{"compound": "Ti4Pd7Si6", "space_group": "Im-3m", "method": "ML-DFT-r2SCAN", "K0 [GPa]": 173}
{"compound": "C22H16F6O2Te2", "space_group": "Cm", "method": "ML-r2SCAN+rVV10", "average electron effective mass [m0]": 4.3}